Ni$_2$Hf (Fd$\bar{3}$m) was studied in ML-r2SCAN, where its Pugh's ratio B/G equals 2.12. AcGaO2S (P3m1) was studied in ML-r2SCAN, where its Pugh's ratio B/G equals 2.16. Au$_{12}$Sc$_3$YF$_{48}$ (R$\bar{3}$m) was studied in ML-r2SCAN, where its Pugh's ratio B/G equals 2.42. Within ML-r2SCAN, ordered Ba$_{2.5}$Sr$_{0.5}$Ge$_2$ (P4/mmm) is found to have a Pugh's ratio B/G of 1.61. Sn$_2$AgGeAs$_4$ (I$\bar{4}$2m) was studied in ML-r²SCAN+rVV10, where its Pugh's ratio B/G equals 6.34. Within ML-r²SCAN+rVV10, BaPO$_2$ (Pnma) is found to have a Pugh's ratio B/G of 2.30. Within ML-r2SCAN, NiCu$_4$Tb (Pm$\bar{3}$n) is found to have a Pugh's ratio B/G of 2.81. Within ML-r2SCAN, Al$_5$Pt$_6$Sc (Cmmm) is found to have a Pugh's ratio B/G of 3.21.